| Compound | Symmetry | Case | Theory | Result |
|---|---|---|---|---|
| LiBaAs | P63/mmc | - | ML-r²SCAN+rVV10 | mean lattice thermal conductivity with one isotope of each element at 300 K by the Boltzmann equation in r2SCAN 3.4 W/(m K) |
| rhombohedral CuTeF$_6$ | #148 | at 300 kelvin | ML-r²SCAN+U | isotopically pure lattice thermal conductivity 2.18 W/(m K) |
| RaMg2S3 | Pna21 | at 300 K | ML-r²SCAN+rVV10 | isotopically pure lattice thermal conductivity 1.44 W/(m K) |
| tetragonal Ag$_2$BeGeS$_4$ | #82 | - | ML-r2SCAN | mean lattice thermal conductivity with one isotope of each element at 300 K by the Boltzmann equation in r2SCAN 1.03 W/(m K) |
| Al8In4Ga3P15 | P4/mcc | - | ML-r²SCAN+rVV10 | mean lattice thermal conductivity with one isotope of each element at 300 K by the Boltzmann equation in r2SCAN 13.1 W/(m K) |
| CsY(BH4)4 | I41/a | - | ML-r2SCAN | mean lattice thermal conductivity with one isotope of each element at 300 K by the Boltzmann equation in r2SCAN 1.01 W/(m K) |
| monoclinic ordered MnSBr$_{0.5}$Cl$_{0.5}$O$_4$ | #15 | at 300 kelvin | ML-r²SCAN+U | isotopically pure lattice thermal conductivity 1.28 W/(m K) |
| triclinic Mg$_5$Be$_3$Zn$_2$Cl$_{20}$ | #2 | temperature: 300 | ML-r²SCAN+rVV10 | mean lattice thermal conductivity with one isotope of each element at 300 K by the Boltzmann equation in r2SCAN 0.84 W/(m K) |
| monoclinic In$_3$AsSe$_3$ | #8 | at 300 kelvin | ML-r²SCAN+rVV10 | isotopically pure lattice thermal conductivity 2.38 W/(m K) |
| K2Mg2Se3 | P4122 | - | ML-r²SCAN+rVV10 | mean lattice thermal conductivity with one isotope of each element at 300 K by the Boltzmann equation in r2SCAN 1.39 W/(m K) |
| hexagonal ordered Mg$_{0.5}$Zn$_{0.5}$Si$_3$O$_6$ | #188 | temperature: 300 | ML-r2SCAN | mean lattice thermal conductivity with one isotope of each element at 300 K by the Boltzmann equation in r2SCAN 3.23 W/(m K) |
| tetragonal ordered ZnSn$_{0.5}$Ge$_{0.5}$N$_2$ | #82 | temperature: 300 | ML-r2SCAN | mean lattice thermal conductivity with one isotope of each element at 300 K by the Boltzmann equation in r2SCAN 54 W/(m K) |